Within ML-DFT-r2SCAN, Sr3Ca4ThCd6Si8 in P-3m1 is found to have a shear modulus of 36.2 GPa.